Formula & Space group & Case & Method & Remark & (+/0) donor level above the valence band [eV] \\
\hline
Ba3P2Se8 & P2_1/c & selenium-site arsenic (As_Se) & ML-r2SCAN+rVV10 with HSE06 band edges & further charges may be stable & 0.64 \\
Nb4SnBa6O18 & R-3m & tin-site antimony (Sb_Sn) & ML-r2SCAN with HSE06 band edges & further charges may be stable & 3.96 \\
As2MgSi & P-43m & Si vacancy & ML-r2SCAN with HSE06 band edges & further charges may be stable & 0.54 \\
Ag3SbSe2S2 & C2 & hydrogen in an interstitial position (H_i) & ML-r2SCAN+rVV10 with HSE06 band edges & further charges may be stable & 0.93 \\
BaCa5Te6 & C2/m & La on Ba's site & ML-r2SCAN+rVV10 with HSE06 band edges & further charges may be stable & 2.24 \\
wurtz-stannite MgCu2SiS4 & - & magnesium-site aluminum (Al_Mg) & ML-DD-RSH-CAM & further charges may be stable & 3.09 \\
Sr3Ga2P4 & C2/c & Gd on Sr's site & ML-r2SCAN with HSE06 band edges & further charges may be stable; 4f levels left out & 1.64 \\
AlIn2P3 & P3m1 & indium vacancy (V_In) & ML-DFT-HSE06 & further charges may be stable & 0.91 \\
Ba2Ge & Pnma & interstitial Li & ML-DFT-HSE06 & further charges may be stable & 0.28 \\
CeAgCaS3 & P2_1/m & calcium-site holmium (Ho_Ca) & ML-r2SCAN with HSE06 band edges & further charges may be stable; 4f levels left out & 1.72 \\
MgTe & F-43m & magnesium-site copper (Cu_Mg) & ML-r2SCAN+rVV10 with HSE06 band edges & further charges may be stable & 0.33 \\
Ga2O3 & C2/m & gallium-site germanium (Ge_Ga) & ML-DFT-HSE06 & further charges may be stable & 4.22 \\
ZrBaSe3 & R-3c & zirconium-site niobium (Nb_Zr) & ML-r2SCAN with HSE06 band edges & further charges may be stable & 0.71 \\
Al2GaP3 & Cc & phosphorus-site sulfur (S_P) & ML-DFT-HSE06 & further charges may be stable & 2.27 \\
InZn3CuS5 & P1 & copper-site magnesium (Mg_Cu) & ML-DFT-HSE06 & further charges may be stable & 2.17 \\
SrBa7Si4 & Pbca & silicon-site aluminum (Al_Si) & ML-r2SCAN with HSE06 band edges & further charges may be stable & 0.21 \\
Rh3InS6 & I4_1/amd & indium self-interstitial (In_i) & ML-DFT-HSE06 & further charges may be stable & 1.39 \\
Bi2MgSb2O9 & Cmc2_1 & magnesium-site lithium (Li_Mg) & ML-DFT-HSE06 & further charges may be stable & 0.38 \\
BiNaSeS & C2/m & sodium self-interstitial (Na_i) & ML-DD-RSH-CAM & further charges may be stable & 1.72 \\
GaZnCuSe3 & Cm & zinc-site iron (Fe_Zn) & ML-r2SCAN with HSE06 band edges & further charges may be stable & 0.21 \\
cubic W2HfO8 & - & oxygen-site fluorine (F_O) & ML-DFT-HSE06 & further charges may be stable & 4.06 \\
HfCaO3 & Imma & calcium self-interstitial (Ca_i) & ML-DFT-HSE06 & further charges may be stable & 5.44 \\
Cd3MgO4 & P-43m & cadmium-site indium (In_Cd) & ML-DFT-HSE06 & further charges may be stable & 1.80 \\
GeSe2 & Fdd2 & selenium-site fluorine (F_Se) & ML-DD-RSH-CAM & further charges may be stable & 1.67 \\
HgSrS2 & Pmc2_1 & mercury-site manganese (Mn_Hg) & ML-DFT-HSE06 & further charges may be stable & 0.24 \\
PtSi23O48 & Cmmm & O vacancy & ML-DD-RSH-CAM & further charges may be stable & 3.13 \\
Ag2MgGeSe4 & I-42m & Mg on Ag's site & ML-DFT-HSE06 & further charges may be stable & 1.21 \\
AuAgO2 & P2_1/c & hydrogen in an interstitial position (H_i) & ML-DFT-HSE06 & further charges may be stable & 1.73 \\
BeCu2SiSe4 & I-42m & beryllium-site aluminum (Al_Be) & ML-r2SCAN with HSE06 band edges & further charges may be stable & 1.65 \\
VYO4 & Cmcm & yttrium-site rhodium (Rh_Y) & ML-DFT-HSE06 & further charges may be stable & 1.19 \\
Ba7Zn4SnTe4S20 & P1 & F on S's site & ML-DD-RSH-CAM & further charges may be stable & 1.44 \\
Sn3N4 & Fd-3m & tin-site antimony (Sb_Sn) & ML-DFT-HSE06 & further charges may be stable & 1.60 \\